Values estimated by a neural network for materials that may not exist (not simulated directly):

When Al0.1875In0.8125P/GaSb0.4375P0.5625, strained to In0.9375Ga0.0625P (110) is calculated with ML-HSE06 + SOC (remark: this method failed a lab check), the conduction-band edge of GaP0.5625Sb0.4375 above that of In0.8125Al0.1875P is 0.08 eV.
We ran ML-HSE06 + SOC on AlP0.9375As0.0625/ZnSe, strained to GaAs (001) (remark: this method failed a lab check) and found that its conduction-band edge of ZnSe above that of AlAs0.0625P0.9375 is 0.29 eV.
When AlAs0.0625P0.6875Sb0.25/Si0.125Ge0.875 on Ge(001) is calculated with ML-HSE06 + SOC (remark: this method failed a lab check), the conduction-band edge of Si0.125Ge0.875 above that of AlAs0.0625P0.6875Sb0.25 is 0.25 eV.
When GaSb0.75As0.25/In0.75Ga0.25P0.375Sb0.625, strained to InP (001) is calculated with ML-HSE06 + SOC (remark: this method failed a lab check), the conduction-band edge of In0.75Ga0.25P0.375Sb0.625 above that of GaAs0.25Sb0.75 is -0.23 eV.
We ran ML-HSE06 + SOC on MgS/Al0.875Ga0.125As0.75Sb0.25, strained to GaAs (001) (remark: this method failed a lab check) and found that its conduction-band edge of Al0.875Ga0.125As0.75Sb0.25 above that of MgS is -0.23 eV.
When Mg0.6875Zn0.3125Se/Al0.9375In0.0625P, strained to InP (001) is calculated with ML-HSE06 + SOC (remark: this method failed a lab check), the conduction-band edge of In0.0625Al0.9375P above that of Zn0.3125Mg0.6875Se is -0.44 eV.
When In0.5Ga0.5As/In0.4375Al0.5625As0.9375Sb0.0625 on In0.75Al0.25As(110) is calculated with ML-HSE06 + SOC (remark: this method failed a lab check), the conduction-band edge of In0.4375Al0.5625As0.9375Sb0.0625 above that of In0.5Ga0.5As is 0.56 eV.
We ran ML-HSE06 + SOC on Ga0.25Al0.75As/Ge, strained to In0.375Al0.625As (001) (remark: this method failed a lab check) and found that its conduction-band edge of Ge above that of Al0.75Ga0.25As is -0.38 eV.
We ran ML-HSE06 + SOC on Ga0.6875Al0.3125As/In0.0625Al0.625Ga0.3125As, strained to In0.5625Al0.4375P (001) (remark: this method failed a lab check) and found that its conduction-band edge of In0.0625Al0.625Ga0.3125As above that of Al0.3125Ga0.6875As is 0.13 eV.
When Cd0.3125Zn0.6875Se/ZnTe0.3125Se0.6875, strained to GaAs (110) is calculated with ML-HSE06 + SOC (remark: this method failed a lab check), the conduction-band edge of ZnSe0.6875Te0.3125 above that of Zn0.6875Cd0.3125Se is 0.42 eV.
We ran ML-HSE06 + SOC on AlSb/AlP0.0625As0.9375, strained to AlAs (110) (remark: this method failed a lab check) and found that its conduction-band edge of AlAs0.9375P0.0625 above that of AlSb is 0.34 eV.
We ran ML-HSE06 + SOC on MgTe0.1875S0.8125/InP0.875As0.125, strained to GaAs0.5Sb0.5 (110) (remark: this method failed a lab check) and found that its conduction-band edge of InAs0.125P0.875 above that of MgS0.8125Te0.1875 is -0.83 eV.
We ran ML-HSE06 + SOC on GaSb0.6875As0.3125/Al0.75Ga0.25As0.6875Sb0.3125, strained to GaAs (001) (remark: this method failed a lab check) and found that its conduction-band edge of Al0.75Ga0.25As0.6875Sb0.3125 above that of GaAs0.3125Sb0.6875 is -0.05 eV.
We ran ML-HSE06 + SOC on Al0.5In0.5As/Ga0.4375Al0.5625As, strained to GaAs (001) (remark: this method failed a lab check) and found that its conduction-band edge of Al0.5625Ga0.4375As above that of In0.5Al0.5As is 0.24 eV.
When Ga0.0625Al0.9375Sb/Ga0.125In0.875P, strained to AlSb (001) is calculated with ML-HSE06 + SOC (remark: this method failed a lab check), the conduction-band edge of In0.875Ga0.125P above that of Al0.9375Ga0.0625Sb is -1.06 eV.
We ran ML-HSE06 + SOC on In0.25Al0.6875Ga0.0625As/AlP0.3125As0.6875, strained to Ge (110) (remark: this method failed a lab check) and found that its conduction-band edge of AlAs0.6875P0.3125 above that of In0.25Al0.6875Ga0.0625As is -0.13 eV.